Calculated results with some random noise added

| formula | symmetry | case | functional | remark | result |
|---|---|---|---|---|---|
| β-Ga2O3 | - | Ga monovacancy paired with In on the Ga sublattice at nearest-neighbour distance | approximate HSE06 | In_Ga–v_Ga(+1) can rearrange into a lower defect; In_Ga–v_Ga can rearrange into a lower defect; the host may rearrange around In_Ga–v_Ga(+1) | (+1/0) level measured from the valence band maximum 0.78 eV |
| bixbyite In2O3 | Ia-3 | vacancy left by a missing In atom immediately neighbouring substitutional Si on the In site | approximate HSE06 | the host may rearrange around Si_In–v_In(+2); the host may rearrange around Si_In–v_In(+1) | energy of the +2/+1 transition above the valence band top 0.71 eV |